Values estimated by a neural network for possibly hypothetical materials (not calculations):

ML-r2SCAN run on TbCr5Cd4GaNi in P-1 (remark: 4f moments left out) finished: magnetisation = 0.003 T
ML-r2SCAN run on Mg2Cu2Si in Fdd2 finished: interband ε2 (1.25 eV) = 39.1
ML-r2SCAN+rVV10 with HSE06 band edges run on DyRbS2 in R-3m, rhombohedral, iron at the dysprosium position, in the growth that favours it most (remark: further charges may be stable) finished: formation energy with Fermi level at valence band top (charge +2) = 1.13 eV
ML-r2SCAN run on Cu₄CaLa₃ in P4/mmm, #123 finished: interband ε2 (1.25 eV) = 15.3
ML-r2SCAN run on Zn₃WCo₂Zr₃ in P6̄2m, #189 finished: elastic constant (C44) = 79.8 GPa
ML-r2SCAN run on Al₃NiZr₄ in P4/mmm, #123 finished: elastic constant (C66) = 61.6 GPa
ML-r2SCAN run on SnPd₂Sr₂ in C2/c, #15 finished: elastic constant (C44) = 22.3 GPa
ML-r2SCAN run on AlMg₂AgS₄ in I4̄2m, #121, temperature: 300 K finished: four phonon percent of heat carrying phonons scattering = 20.1